| Compound | Space group | Theory | Result |
|---|---|---|---|
| hexagonal Ba2Y3Si3O12F | P63/m | ML-r2SCAN | hole eff. mass 7.1 m₀ |
| orthorhombic SrLaTi9ReN16 | Cmm2 | ML-r2SCAN | hole eff. mass 1.92 m₀ |
| Dy6MoO12 | R-3 | ML-r2SCAN+rVV10, without spin-orbit coupling, averaged at 300 K, over all directions | mean hole effective mass mh* 3.7 m₀ |
| orthorhombic Sr2ScBiSe5 | Cmc21 | ML-r2SCAN+rVV10 | hole eff. mass 0.72 m₀ |
| rhombohedral lanthanum sulfate | R-3c | ML-r2SCAN | hole eff. mass 10.2 m₀ |
| monoclinic K2CaUTe4 | P2/m | ML-r2SCAN+rVV10 | hole eff. mass 1.48 m₀ |
| orthorhombic Ge26H16BrCl3O2 | Ccc2 | ML-r2SCAN+rVV10 | hole eff. mass 1.20 m₀ |
| triclinic C9H6N2S | P-1 | ML-r2SCAN | hole eff. mass 5.6 m₀ |
| NaSrMnH6 | F-43m | ML-r2SCAN | hole eff. mass 16.1 m₀ |
| HfGe2F8 | C2/m | ML-r2SCAN+rVV10 | hole eff. mass 2.69 m₀ |
| trigonal Cs2LiIrBr6 | P-3m1 | ML-r2SCAN+rVV10 | hole eff. mass 3.5 m₀ |
| YTl2Ga3SnS9 | P-1 | ML-r2SCAN+rVV10 | hole eff. mass 1.58 m₀ |